## Zr2Si/CdSe(10-10)
ML-r2SCAN results
areal energy density of the interface: -0.07 J/m2

## cubic LiCl(100)/hexagonal YGa2(10-11)
ML-r2SCAN+rVV10 results
remark: this method failed a lab check
interfacial work of separation: 0.44 J/m2

## Ti3P (space group Pnma), (201) facet
ML-PBEsol results
workfunction: 3.79 eV

## Cu9Si (space group Cmmm)
ML-r2SCAN results
elastic shear modulus: 53 GPa

## Au6Pd2Ni4Mn3 (space group C2/m)
ML-r2SCAN results
ω_p: 4.56 eV

## TaSnHfO6 (space group P-31c), for T = 300 K
ML-r2SCAN+U results
κ_L (isotopically pure): 3.8 W/mK

## (Nd,In)O_x-inserted amorphous SiO2/HfO2 (inserted cations: 50% Nd, 50% In)
ML-r2SCAN results
remark: a learned potential made the glass; this method failed a lab check; the HfO2 is largely crystalline
ΔV_th: -0.383 V

## Zn2Y3Ge4 (space group C2/m)
ML-r2SCAN results
ω_p: 3.22 eV

## non-crystalline W-Y-O (cation ratio W:Y = 94:6)
ML-r2SCAN+rVV10 results
remark: a learned potential made the glass
modulus of elasticity in tension: 38.7 GPa

## monolayer antimonene on Ga(010)
ML-r2SCAN+rVV10 results
W_ad (unrelaxed): 0.97 J/m2

## Ta2O5(100) (B-type pentoxide type) covered by Fe(110)
ML-r2SCAN+rVV10 with HSE06 band edges results
n-type Schottky barrier height: 1.04 eV

## amorphous Si85Zr15 oxide
ML-r2SCAN+rVV10 results
remark: a learned potential made the glass
energy of formation: -3.05 eV atom⁻¹

## Ta2Co/3C-SiC(110)
ML-r2SCAN with HSE06 band edges results
remark: this method failed a lab check
n-type Schottky barrier height: 0.49 eV

## Ni4O2SCl2 (space group C2/m)
ML-HSE06 results
predicted E_g: 3.09 eV

## (Lu,Mg)O_x-inserted amorphous SiO2/HfO2 (inserted cations: 50% Lu, 50% Mg)
ML-r2SCAN results
remark: a learned potential made the glass; this method failed a lab check; the HfO2 is largely crystalline
ΔV_th: -0.292 V

## GdSc3O6 (space group Ia-3)
ML-HSE06 results
optical permittivity ε_opt: 3.94

## Dy3Ni19B10 (space group C2/m), (001) surface
an ML model of the study of adsorption in HSE06 (starting from r2SCAN's structures) results
H adsorption energy (HSE06): -0.85 eV

## TiAcRbS4 (space group P21/m)
ML-HSE06 results
predicted E_g: 3.24 eV

## Re3SbMo3IrO16 (space group I4mm)
ML-r2SCAN results
formation energy per atom: -1.66 eV atom⁻¹

## Ca2YMoO6 (space group C2/m)
ML-r2SCAN+U results
hole effective mass: 7.1 m_0

## amorphous Si0.9Hf0.1O2 on monolayer WSe2
ML-r2SCAN with hybrid band edges results
remark: a learned potential made the glass; this method failed a lab check
electron injection barrier: 2.30 eV

## Mo7Ba24PoO48 (space group P-1), for T = 300 K
ML-r2SCAN results
κ_L (isotopically pure): 0.90 W/mK

## AlYb5Si2 (space group I4/mcm)
ML-r2SCAN results
elastic shear modulus: 31.1 GPa

## Pd(Tl) alloy at 650 K
ML-r2SCAN results
ΔG_seg at grain boundaries: -0.27 eV